Q: What does ML-r2SCAN+rVV10 give for TiAl(101) on B-ended Ta2B(001) (CuAl2 structure) (remark: this method failed a lab check)?
A: The work of separation W_sep is 4.37 J m⁻².

Q: What does ML-r²SCAN give for MgCaGe2As4 (space group I-4)?
A: The bulk modulus is 50.3 GPa.

Task: estimate the ML-r2SCAN+U result for CrGdO3 (space group Pm-3m) (remark: without LO-TO splitting).
Answer: highest optical phonon frequency at Γ 664 1/cm

Task: estimate the ML-r2SCAN with hybrid band edges result for the a-Al0.6Ti0.4N1.13/4H-SiC heterojunction (remark: a learned potential made the glass; this method failed a lab check).
Answer: electron tunneling barrier -0.40 eV

Q: What does ML-r²SCAN give for Be3Mo deposited on a-ZrO2, with 2 O/nm² at the interface (remark: a learned potential made the glass)?
A: The work of separation W_sep without relaxation is 3.53 J m⁻².

Task: estimate the ML-r²SCAN result for Ir2LiO6 (space group P-31m).
Answer: shear modulus G 43.6 GPa

Task: estimate the ML-r²SCAN result for BeNb deposited on a-Al2O3 (remark: a learned potential made the glass).
Answer: work of separation W_sep without relaxation 2.69 J m⁻²

Task: estimate the ML-r2SCAN with HSE06 band edges result for a WGe2 contact on AlSb(110) (remark: this method failed a lab check).
Answer: electron Schottky barrier 0.95 eV

Q: What does ML-r²SCAN give for Mo3V4Nb2 (space group C2/m)?
A: The plasma frequency is 5.43 eV.

Q: What does ML-r2SCAN+rVV10 give for ScSb (space group P63mc) (temperature: 300)?
A: The isotopically pure average lattice thermal conductivity at 300 K (r2SCAN, BTE) is 10.8 W/(m K).

Task: estimate the ML-HSE06 result for Be2Zr3Ba3B8O23 (space group Cm).
Answer: optical dielectric constant 3.14

Task: estimate the ML-r²SCAN result for Ca2B4C3I9 (space group Amm2).
Answer: bulk modulus 13.9 GPa